Surrogate-model predictions

compound	functional	remark	work of separation [J/m2]
C2/c Ta6S(100) on Pnnm NiSb2(010)	estimated r2SCAN+rVV10	-	2.5
P6/mmm LaGa2(10-11) on R-3m RbHoSe2(10-14)	estimated r2SCAN+rVV10	this method failed a lab check: work of separation	0.9
Zr₅Al₃C(0001)/Mo₂GaC(0001) junction	estimated r2SCAN+rVV10	-	4.9
Pm-3n W(110) on Pm-3m ZrRh3(110)	estimated r2SCAN+rVV10	-	5.6